## Sc5SiTe4 in I4/mcm
ML-r2SCAN+rVV10 results
elastic stiffness constant C44: 29.3 GPa

## C12H10Br2N2Au in P-1
ML-r2SCAN+rVV10 results
elastic stiffness constant C44: 5.1 GPa

## BaCoSi6 in P4/mmm
ML-DFT-r2SCAN results
elastic stiffness constant C44: 61.1 GPa

## Li2MnSnO4 in F-43m
ML-DFT-r2SCAN results
elastic stiffness constant C44: 59.1 GPa

## Sb6H8RaO10S2 in P-1
ML-r2SCAN+rVV10 results
elastic stiffness constant C44: 13.8 GPa

## La8Ni3CoO16 in C2/m
ML-DFT-r2SCAN results
elastic stiffness constant C44: 59.9 GPa

## Dy4GeBiTe2 in P2/m
ML-r2SCAN+rVV10 results
elastic stiffness constant C44: 56.7 GPa

## Sn3AlO in Pm-3m
ML-r2SCAN+rVV10 results
elastic stiffness constant C44: 18.6 GPa

## Sc2PdAu in P4/mmm
ML-DFT-r2SCAN results
elastic stiffness constant C44: 43.0 GPa

## GeF3 in P63/mmc
ML-DFT-r2SCAN results
elastic stiffness constant C44: 10.9 GPa

## CrGa3Fe2Co6 in Fm-3m
ML-DFT-r2SCAN results
elastic stiffness constant C44: 135.9 GPa

## ZnInSbTe in P4/mmm
ML-r2SCAN+rVV10 results
elastic stiffness constant C44: 17.1 GPa